tetragonal H1 Rh1 Si1 Sr1 (P4/nmm) was studied in ML-r2SCAN, where its bulk modulus K equals 64 GPa.